crystal; space group; case; functional; result
Rb2AsOF5; I4mm; -; ML-r²SCAN shifted to the HSE06 gap; Vd 78
NdTaO4; P2/c; at 300 K; ML-r²SCAN; upper cut-off frequency enclosing 50% of the integrated spectral thermal conductivity κ(ω) 65 1/cm
monoclinic Tl2GeThS4; P2/m; -; ML-r²SCAN + spin-orbit coupling; spin splitting of the valence band 0.0 meV
rhombohedral CsGdSe2; R-3m; absolute temperature 300 K; ML-r²SCAN+rVV10; percentage contribution of four-phonon processes to the scattering of heat-carrying phonons 12
cubic Ni2MnAg; Fm-3m; -; ML-r²SCAN; average phonon frequency 173 1/cm
hexagonal Li4CaPm2Tl2; P63/mmc; -; ML-r²SCAN+rVV10; ρ 6.0 g/cc
Fm-3m NaF(100) deposited on Fm-3m TaN(100), coincidence cell 2; -; -; ML-r²SCAN+rVV10; shortest distance across the interface 2.2 Å
tetragonal Sc2Ru5B2As; P4/mbm; -; ML-r²SCAN; incompressibility K 233 GPa
Pr2HfZr3C4N2; P-6m2; -; ML-GGA-PBEsol; Young's modulus E 310 GPa
orthorhombic U4Ni3Si; Pmm2; -; ML-r²SCAN; 450 nm reflectance 55 %
monoclinic Ca2GaMoO6; C2/m; -; ML-r²SCAN+U; magnetization M 0.00 μ_B/atom
Zn2TiON2; Cmc21; -; ML-r²SCAN; incompressibility K 138 GPa
orthorhombic LiTi2In10GeRu13; Pmm2; -; ML-r²SCAN; interband ε2 at 2 eV 18
Y2Fe3O6; C2/m; -; ML-r²SCAN+U; energy change from FM to the most stable non-FM ordering -32 meV per magnetic atom
tetragonal Pt12CuZn3; P4/mmm; -; ML-r²SCAN; interband ε2 at 3 eV 11
cubic BaGeAs2; Fd-3m; -; ML-r²SCAN+rVV10; vm 2.0 km s⁻¹